Zr₂NbGe₂ (space group P4/mbm) by ML-DFT-r2SCAN => bulk modulus K 151 GPa
amorphous Mg73Y18Ta9 oxide by ML-DFT-HSE06 (remark: a learned potential made the glass) => predicted bandgap with tail states 4.72 eV
RhSb on O-terminated diamond(001) by ML-r2SCAN with HSE06 band edges (remark: this method failed a lab check) => n-SBH 2.88 eV
film of TiAl(101) on LiGaO₂(100) by ML-r2SCAN+rVV10 with HSE06 band edges => n-SBH 0.92 eV
Y₂Mg₃ScAl₃S₁₂ (space group P4₃) by ML-r2SCAN+rVV10 => bulk modulus K 71 GPa
O-terminated diamond(100)/AgZn interface by ML-r2SCAN with HSE06 band edges (remark: this method failed a lab check) => n-SBH 3.33 eV
In0.75Ga0.25As0.75Sb0.25/GaSb on Al0.0625Ga0.9375As(001) by ML-HSE06+SOC (remark: this method failed a lab check) => valence band discontinuity ΔEv (positive if higher in the first layer) -0.48 eV
CaCo7Si3 (space group P4/nmm), (112) surface by ML-DFT-r2SCAN => work function φ 4.06 eV
Ra₃Lu₂O₆(001) slab (space group I4/mmm) by ML-DFT-r2SCAN => VBM depth below vacuum 3.97 eV
ScBO₃ (space group R3̄c), F substituting for O by ML-DFT-HSE06 (remark: further charges may be stable) => charge-state transition level (0/-1) referenced to the VBM 5.73 eV
Ca₄Y₂InBiO₁₂ (space group P2₁/c) by ML-DFT-r2SCAN => isotropic average of the lattice thermal conductivity tensor at 300 K without isotopic disorder (phonon Boltzmann equation, r2SCAN meta-GGA) 2.48 W/m·K
a-HfO₂ with an AgMo overlayer, interfacial oxygen 2 nm⁻² by ML-DFT-r2SCAN (remark: a learned potential made the glass) => work per unit area to separate the interface without relaxation 1.77 J m-2
LiMgIrH₆ (space group F4̄3m), Mg monovacancy by ML-DFT-HSE06 (remark: further charges may be stable) => charge-state transition level (0/-1) referenced to the VBM 1.48 eV
orthorhombic Si₂CN₄(100) with a trigonal Ag₂F(101̄0) overlayer by ML-r2SCAN+rVV10 (remark: this method failed a lab check) => interfacial work of separation 1.49 J m-2
Ta₃Co₂B₅ (space group R32) by ML-DFT-r2SCAN => predicted energy gap 0.00 eV
Ti₃Se₈O₂₂ (space group P1̄) by ML-DFT-r2SCAN => G-modulus 25.6 GPa
CaAsSe₃ (space group P1) by ML-r2SCAN+rVV10 => effective mass of holes 1.59 m₀
Y7Np4PaS12 (space group Pmma) by ML-r2SCAN+rVV10 => formation energy from the elements -2.15 eV/atom
film of Cu₃Au(111) on La₂SiO₅(100) by ML-r2SCAN+rVV10 (remark: this method failed a lab check) => interfacial work of separation 0.91 J m-2
Dy₄Ca₃O₉ (space group Cm) by ML-r2SCAN0 => high-frequency relative permittivity 3.40
Fe(110)/α-In₂Se₃ monolayer (tetrahedral In down) contact by ML-r2SCAN+rVV10 => energy per unit area to separate the interface into unrelaxed slabs 3.77 J m-2
a-AlSiCaOxNy (Al:Si:Ca = 45:35:20, O:N = 69:31) by ML-r2SCAN+rVV10 (remark: a learned potential made the glass) => modulus of elasticity in tension 130 GPa
Tm₄In₂O₉ (space group P3̄c1), Pm substituting for In, in the growth limit that most favours this defect by ML-r2SCAN with HSE06 band edges (remark: further charges may be stable) => defect formation energy at mid-gap 0.31 eV
Mo2C on BeTe(110) by ML-DFT-r2SCAN => interfacial energy σ 1.85 J m-2